Li2Be2AsP (P4/nmm, no. 129)
functional: ML-r2SCAN meta-GGA
DFT+SOC formation energy: -0.66 eV atom⁻¹

Sr8Ag5Zn (Pmm2)
functional: ML-r2SCAN meta-GGA
ρ × λ (worst axis): 37.8 ×10⁻¹⁶ Ω m²